Surrogate-model predictions

| crystal | method | remark | ideal work of separation [J/m2] |
|---|---|---|---|
| Pd(111) coating on HfSi2(101) (C49 structure) | ML-estimated r2SCAN+rVV10 | this method has passed no lab check, and failed one on pairs that react | 4.2 |
| Ag(001) coating on ZrO2(111) (baddeleyite structure) | ML-estimated r2SCAN+rVV10 | this method failed a lab check: a work of adhesion's change between two substrates | 0.7 |
| Pnma Ni2Si(101) on Pm-3m YbHg(100) | ML-estimated r2SCAN+rVV10 | - | 3 |
| Pm-3n Mo3Si(110) on Fd-3m Lu2Ti2O7(110) | ML-estimated r2SCAN+rVV10 | this method failed a lab check: work of separation | 1.7 |
| Co(0001) coating on Sr-terminated SrHfO3(010) (orthorhombic perovskite structure) | ML-estimated r2SCAN+rVV10 | this method failed a lab check: a work of adhesion's change between two substrates | 1.3 |
| Fm-3m Pd(111) on P-3m1 La2O2Se(01-11) | ML-estimated r2SCAN+rVV10 | this method failed a lab check: work of separation | 1.5 |
| Co(0001) on Ti-ended Ti2AlC(0001) (211 MAX structure) | ML-estimated r2SCAN+rVV10 | this method has passed no lab check, and failed one on pairs that react | 4.8 |
| Fm-3m Au(111) on I4/m Ba2CaWO6(101) | ML-estimated r2SCAN+rVV10 | this method failed a lab check: work of separation | 0.7 |
| Fddd SrN6(011) on Fd-3m Ge(100) | ML-estimated r2SCAN+rVV10 | - | 0.4 |
| I4/mcm CuAl2(101) on P42/mnm MgTa2O6(100) | ML-estimated r2SCAN+rVV10 | this method failed a lab check: work of separation | 0.9 |
| P6/mmm LaZn5(0001) on Fm-3m LiBr(100) | ML-estimated r2SCAN+rVV10 | this method failed a lab check: work of separation | 0.4 |
| P63/mcm Zr5Al3C(10-11) on Pm-3m SrMg(110) | ML-estimated r2SCAN+rVV10 | - | 1.8 |